Learned estimates of DFT results for materials that may not exist (not simulated directly):

When Bi2PbMnO6 (C2/c) is calculated with ML-r2SCAN+U (remark: without LO-TO splitting), the highest Γ-point phonon frequency is 595 cm^-1.

When Mn4Pd11 (P-1) is calculated with ML-r2SCAN (remark: without LO-TO splitting), the highest Γ-point phonon frequency is 229 cm^-1.

When Ag6BaTe4 (P6_3mc) is calculated with ML-r2SCAN+rVV10 (remark: without LO-TO splitting), the highest Γ-point phonon frequency is 146 cm^-1.

We ran ML-r2SCAN on CdZrF6 (Fm-3m) (remark: without LO-TO splitting) and found that its highest Γ-point phonon frequency is 648 cm^-1.

When C8H24Br2N4 (P2_1/c) is calculated with ML-HSE06 (remark: without LO-TO splitting), the highest Γ-point phonon frequency is 3454 cm^-1.

We ran ML-r2SCAN on Nb6Cu7 (R-3m) (remark: without LO-TO splitting) and found that its highest Γ-point phonon frequency is 307 cm^-1.

We ran ML-r2SCAN+U on Pb2HgF6 (Immm) (remark: without LO-TO splitting) and found that its highest Γ-point phonon frequency is 360 cm^-1.

When Cs6Li3AsIr2I18 (P-1) is calculated with ML-r2SCAN+rVV10 (remark: without LO-TO splitting), the highest Γ-point phonon frequency is 269 cm^-1.